Task: estimate the ML-HSE06+D3 result for Li2Sn2Te3 (space group P-3m1).
Answer: high-frequency dielectric constant ε∞ 15

Task: estimate the ML-HSE06, on the structure from r2SCAN result for K2Ba2(O2)3 (space group I213).
Answer: high-frequency dielectric constant ε∞ 2.7

Task: estimate the ML-DFT-r2SCAN result for BaCaSnRuO6 (space group P-3m1).
Answer: ε∞ (r2SCAN) 5.9

Q: What does ML-DFT-HSE06 give for Tl3NbSe4 (space group I-43m)?
A: The high-frequency dielectric constant ε∞ is 7.3.